ML-r2SCAN, quasi-harmonic to first order gives Zr$_{2}$MoReN$_{4}$ (space group Pmn2$_{1}$) a mean linear thermal expansion coefficient at 300 K from r2SCAN of 5.5 ppm/°C. ML-r2SCAN, quasi-harmonic to first order predicts that La$_{2}$ScGa$_{6}$Ni$_{2}$Pt (space group P4mm) has a mean linear thermal expansion coefficient at 300 K from r2SCAN of 12.8 ppm/°C. ML-r²SCAN predicts that BiC2 (space group P6222) has an α$_{V}$/3 at 300 K of 10.9 ppm/°C. ML-r²SCAN gives Al$_{2}$Sn$_{4}$Bi$_{5}$W$_{5}$ (space group P4/nmm) an α$_{V}$/3 at 300 K of 10.6 ppm/°C. ML-r2SCAN+rVV10, quasi-harmonic to first order gives CdGa$_{2}$SiAs$_{4}$ (space group P2$_{1}$) a mean linear thermal expansion coefficient at 300 K from r2SCAN of 6.2 ppm/°C. ML-r2SCAN, quasi-harmonic to first order gives Ir$_{2}$ZrGa (space group I4/mmm) a mean linear thermal expansion coefficient at 300 K from r2SCAN of 8.3 ppm/°C. ML-r2SCAN, quasi-harmonic to first order predicts that Tc7Ni9 (space group I4/mmm) has a mean linear thermal expansion coefficient at 300 K from r2SCAN of 8.7 ppm/°C. ML-r2SCAN, quasi-harmonic to first order predicts that CsSiB3O7 (space group Pna21) has a mean linear thermal expansion coefficient at 300 K from r2SCAN of 11.9 ppm/°C. ML-r2SCAN+rVV10 predicts that ZnSc2Te4 (space group R-3m) has an α$_{V}$/3 at 300 K of 12.3 ppm/°C. ML-r2SCAN, quasi-harmonic to first order gives InTaO4 (space group Cmmm) a mean linear thermal expansion coefficient at 300 K from r2SCAN of 3.5 ppm/°C. ML-r2SCAN, quasi-harmonic to first order predicts that Y$_{2}$Th$_{6}$Ni$_{5}$C$_{10}$ (space group I4/mmm) has a mean linear thermal expansion coefficient at 300 K from r2SCAN of 7.8 ppm/°C. ML-r2SCAN, quasi-harmonic to first order gives Ti$_{2}$NbHgB$_{4}$ (space group P$\bar{6}$m2) a mean linear thermal expansion coefficient at 300 K from r2SCAN of 6.9 ppm/°C. ML-r2SCAN, quasi-harmonic to first order gives GaIr5P (space group P4/mmm) a mean linear thermal expansion coefficient at 300 K from r2SCAN of 7.9 ppm/°C. ML-r²SCAN predicts that TaRu (space group Fd$\bar{3}$m) has an α$_{V}$/3 at 300 K of 6.6 ppm/°C. ML-r²SCAN gives CZTSe (space group I$\bar{4}$2m) an α$_{V}$/3 at 300 K of 9.8 ppm/°C. ML-r2SCAN, quasi-harmonic to first order predicts that CuMn$_{4}$S$_{5}$ (space group I4/mmm) has a mean linear thermal expansion coefficient at 300 K from r2SCAN of 16.1 ppm/°C. ML-r²SCAN gives La2TiIn2Cu3Pd (space group Pnma) an α$_{V}$/3 at 300 K of 13.6 ppm/°C. ML-r2SCAN, quasi-harmonic to first order gives V$_{4}$Ge$_{5}$Pb$_{6}$ (space group I4/mcm) a mean linear thermal expansion coefficient at 300 K from r2SCAN of 17.9 ppm/°C. ML-r2SCAN, quasi-harmonic to first order gives TaMn$_{2}$GaSi$_{3}$ (space group P4/mmm) a mean linear thermal expansion coefficient at 300 K from r2SCAN of 9.6 ppm/°C. ML-r2SCAN, quasi-harmonic to first order gives Y$_{2}$ReIr$_{3}$ (space group R$\bar{3}$m) a mean linear thermal expansion coefficient at 300 K from r2SCAN of 7.4 ppm/°C. ML-r²SCAN gives CrIr$_{3}$ (space group Pmmn) an α$_{V}$/3 at 300 K of 7.1 ppm/°C. ML-r²SCAN gives C$_{10}$H$_{13}$ClN$_{4}$O (space group Cc) an α$_{V}$/3 at 300 K of 23.1 ppm/°C. ML-r²SCAN gives hexagonal TbCo3B2 (space group P6/mmm) an α$_{V}$/3 at 300 K of 8.7 ppm/°C. ML-r2SCAN, quasi-harmonic to first order predicts that La$_{7}$Zn$_{3}$Ge$_{2}$N$_{3}$ (space group Cmmm) has a mean linear thermal expansion coefficient at 300 K from r2SCAN of 11.6 ppm/°C.